Machine-learning estimates, not calculations

C [No. 227], Fe(i) migration, diamond-cubic, charge state 0 by ML-DFT (r2SCAN) → migration barrier 1.43 eV